Surrogate-model predictions

| Formula | Symmetry | Case | Method | Remark | (+1/0) donor level above the valence band [eV] |
|---|---|---|---|---|---|
| wurtzite GaN | P6<sub>3</sub>mc | gallium-site titanium adjacent to a fluorine interstitial | ML-estimated HSE06 hybrid DFT | shallow levels aren't counted | 0.25 |